Surrogate-model predictions

Q: What does ML-predicted r2SCAN+rVV10 give for tetragonal MnIr (112) with an orthorhombic CuTe (001) overlayer?
A: The work of separation is 1.48 J/m².

Task: estimate the ML-predicted r2SCAN+rVV10 result for cubic LaTe (100) with a tetragonal CoGa3 (100) overlayer.
Answer: work of separation 1.72 J/m²

Task: estimate the ML-predicted r2SCAN+rVV10 result for Re (0001) on C-terminated antiperovskite-structured Ti3AlC (111) (remark: this method has passed no lab check, and failed one on pairs that react).
Answer: work of separation 5.55 J/m²

Task: estimate the ML-predicted r2SCAN+rVV10 result for cubic SrPd2 (100) with a tetragonal MnAl (001) overlayer.
Answer: work of separation 3.05 J/m²

Q: What does ML-predicted r2SCAN+rVV10 give for Cmcm TiSi2(021) on P-6m2 WC(10-10)?
A: The work of separation is 3.23 J/m².

Task: estimate the ML-predicted r2SCAN+rVV10 result for tetragonal Zr2Ni (110) with a body-centered cubic W (111) overlayer.
Answer: work of separation 4.55 J/m²

Q: What does ML-predicted r2SCAN+rVV10 give for orthorhombic YAlO3 (110) with a Cu3Au-type VIr3 (111) overlayer (remark: this method failed a lab check: work of separation)?
A: The work of separation is 1.86 J/m².

Q: What does ML-predicted r2SCAN+rVV10 give for P63/mmc Nb2AlC(0001) on Fm-3m TaN(100)?
A: The work of separation is 3.95 J/m².